Machine-learning estimates, not calculations

Compound; Method; Remark; Result
P4/mmm TiAl(001) on F-43m GaAs(110); ML-estimated r2SCAN+rVV10; this method failed a lab check: work of separation; interface separation energy 3.17 J/m2
P-6m2 WN(0001) on Pnma LaInO3(110); ML-estimated r2SCAN+rVV10; this method failed a lab check: work of separation; interface separation energy 2.86 J/m2
TiTe2(0001) on Bi2Te2S(0001); ML-estimated r2SCAN+rVV10; this method failed a lab check: work of separation; interface separation energy 0.24 J/m2
InNbO4(11-1) on BaS3(001); ML-estimated r2SCAN+rVV10; -; interface separation energy 0.68 J/m2
Zn(0001)/TiAl-terminated Ti3AlN(111) (antiperovskite type) stack; ML-estimated r2SCAN+rVV10; this method has passed no lab check, and failed one on pairs that react; work of interfacial separation per unit area 2.78 J/m2
Pd(111)/Ta2O5(111) (B-type pentoxide type) stack; ML-estimated r2SCAN+rVV10; this method failed a lab check: a work of adhesion's change between two substrates; work of interfacial separation per unit area 1.08 J/m2
Li(110) on Ni2Si(100) (Co2Si structure); ML-estimated r2SCAN+rVV10; this method has passed no lab check, and failed one on pairs that react; work of interfacial separation per unit area 2.41 J/m2
CaWO4(101) on AlTaO4(010); ML-estimated r2SCAN+rVV10; -; interface separation energy 1.14 J/m2